At the ML-r²SCAN level, a RaLaFe2O5(041) slab (Pbam) (from the bulk band edges) shows an ionization potential of 3.53 eV. According to ML-r²SCAN, Ba in Cu at 450 K has a free energy of segregation to grain boundaries of -2.33 eV. According to ML-r²SCAN, HfCoPtAu (I-4m2) has a predicted band gap of 0.00 eV. According to ML-r2SCAN+rVV10, the Td-MoTe2–Sb2Te3 monolayer interface has a unrelaxed work of separation of 0.27 J/m². According to ML-r²SCAN, RbAg3SeS (C2/m) has a mean lattice thermal conductivity with one isotope of each element at 300 K by the Boltzmann equation in r2SCAN of 0.41 W/(m K). At the ML-r²SCAN level, Hf4Au3Cu (I4/mmm) shows a predicted band gap of 0.00 eV. At the ML-r²SCAN level, amorphous Sb75Mg18Al7 oxynitride with 14% N (remark: a learned potential made the glass) shows a formation energy of -1.77 eV/atom. At the ML-r2SCAN with hybrid band edges level, Hf0.8Sc0.2O1.9 on Ge (remark: a learned potential made the glass; this method failed a lab check) shows an electron barrier of 2.72 eV.